# ML estimates for real and hypothetical materials (not calculations)

ZrFeSn (Imma) by ML-DFT (r2SCAN) -> reflectance (450 nm) 46.7 %
SrLaO2HSe (R-3m), (0001) face by ML-DFT (r2SCAN) -> predicted gap at face 2.31 eV
AlRbK2H6 (R-3m) by ML-r2SCAN shifted to the HSE06 gap -> refractive index at 589 nm (across c) 1.74
Ir4Y2GeAs3 (P-4m2) by ML-DFT (r2SCAN) -> lowest plasmon 19.6 eV
Bi2CoFe4 (I4/mcm) by ML-DFT (r2SCAN) -> interband ε2 (0.75 eV) 40.5
Si2As6P3RuO18 (P4/nmm) by ML-r2SCAN+U -> predicted least direct gap 1.31 eV
NiPdFe4 (I4/mcm) by ML-DFT (r2SCAN) -> states at Fermi level 0.72 per eV per atom
VPtAmO6 (P-31c), at 300 K by ML-r2SCAN+U -> median lifetime (heat carriers) 8.4 ps
Ta2W3GeSi3 (C2) by ML-DFT (r2SCAN) -> lowest plasmon 22.5 eV
Sr(001) on Sc-ended ScB2(11−21) (aluminium diboride structure) by ML-r2SCAN+rVV10 -> spacing 2.16 Å
AgPt2Mg4 (I4/mmm) by ML-DFT (r2SCAN) -> permittivity at 633 nm (ε1) -14.0
V5Mg8O16 (P1) by ML-r2SCAN+U -> elastic constant (C66) 93.7 GPa